At the ML-r2SCAN level, Zr4Zn3Co4Ni (P-62m, no. 189) shows a modulus of elasticity in shear of 52 GPa.
At the ML-r2SCAN+rVV10 level, Rb5LaO4 (Pmmn, no. 59) shows a modulus of elasticity in shear of 8.7 GPa.
At the ML-r2SCAN level, HfIn2Ni2Pt2Sb4 (P-3, no. 147) shows a modulus of elasticity in shear of 45.4 GPa.
At the ML-r2SCAN level, Nb31CrGa4Ge15B3 (Cm, no. 8) shows a modulus of elasticity in shear of 108 GPa.
At the ML-r2SCAN+rVV10 level, SiPb2SeS3 (Pnma, no. 62) shows a modulus of elasticity in shear of 12.8 GPa.
At the ML-r2SCAN level, MgZr2Pt (P4mm, no. 99) shows a modulus of elasticity in shear of 48.8 GPa.
At the ML-r2SCAN+rVV10 level, Ce2Ag5CdTe6 (P4bm, no. 100) shows a modulus of elasticity in shear of 17.4 GPa.
According to ML-r2SCAN, Y4SbS3 (Cmmm) has a modulus of elasticity in shear of 50 GPa.
At the ML-r2SCAN level, Ba2PdPt2 (Immm, no. 71) shows a modulus of elasticity in shear of 23.3 GPa.
According to ML-r2SCAN, Sc2Ir3Bi2 (R3m, no. 160) has a modulus of elasticity in shear of 48.8 GPa.
At the ML-r2SCAN level, ZrSi2O6 (C2/c, no. 15) shows a modulus of elasticity in shear of 58 GPa.
At the ML-r2SCAN level, Sc2Fe2Ni2Pt3 (Cmme) shows a modulus of elasticity in shear of 70 GPa.